Estimated by a model fitted to DFT

When the CsPbCl3(110)/NdRhO3(001) interface is calculated with ML-estimated r²SCAN+rVV10, the ideal work of separation (W_sep) is 1.11 J/m^2. We ran ML-estimated r²SCAN+rVV10 on P63/mmc AuSn(10-10) on P42/mnm MoO2(001) and found that its ideal work of separation (W_sep) is 1.08 J/m^2. We ran ML-estimated r²SCAN+rVV10 on P-3m1 Sb2Te(0001) on R-3m Bi2Te2S(0001) (remark: this method failed a lab check: work of separation) and found that its ideal work of separation (W_sep) is 0.36 J/m^2. We ran ML-estimated r²SCAN+rVV10 on the LaScO3(100)/LaInO3(100) interface and found that its ideal work of separation (W_sep) is 2.78 J/m^2. When the FePt(101)/Nb2AlC(10-10) interface is calculated with ML-estimated r²SCAN+rVV10, the ideal work of separation (W_sep) is 2.46 J/m^2. We ran ML-estimated r²SCAN+rVV10 on the SiO2(100) (P41212)/KMgH3(110) interface and found that its ideal work of separation (W_sep) is 2.31 J/m^2. We ran ML-estimated r²SCAN+rVV10 on Cmcm CaPtO3(110) on Fm-3m PbF2(110) and found that its ideal work of separation (W_sep) is 1.25 J/m^2. We ran ML-estimated r²SCAN+rVV10 on the Li2O(111)/PtF4(100) interface and found that its ideal work of separation (W_sep) is 1.37 J/m^2. We ran ML-estimated r²SCAN+rVV10 on the SnO(001)/TmN(100) interface and found that its ideal work of separation (W_sep) is 0.53 J/m^2. We ran ML-estimated r²SCAN+rVV10 on the Be(0001)/hexagonal CdS(10-10) interface (remark: this method failed a lab check: work of separation) and found that its ideal work of separation (W_sep) is 0.92 J/m^2. We ran ML-estimated r²SCAN+rVV10 on the ZrTe(11-20)/LaAsTe(001) interface (remark: this method failed a lab check: work of separation) and found that its ideal work of separation (W_sep) is 0.89 J/m^2. We ran ML-estimated r²SCAN+rVV10 on the Bi(01-12)/NbRh3(110) interface and found that its ideal work of separation (W_sep) is 2.77 J/m^2. When the ZrSiS(001)/Ca2Ta2O7(100) interface is calculated with ML-estimated r²SCAN+rVV10 (remark: this method failed a lab check: work of separation), the ideal work of separation (W_sep) is 0.85 J/m^2. When the TbHg(111)/KF(100) interface is calculated with ML-estimated r²SCAN+rVV10 (remark: this method failed a lab check: work of separation), the ideal work of separation (W_sep) is 0.56 J/m^2. When the PdSb2(111)/Te2O5(100) interface is calculated with ML-estimated r²SCAN+rVV10 (remark: this method failed a lab check: work of separation), the ideal work of separation (W_sep) is 1.78 J/m^2. When the MgPd(110)/W2C(101) interface is calculated with ML-estimated r²SCAN+rVV10, the ideal work of separation (W_sep) is 3.1 J/m^2.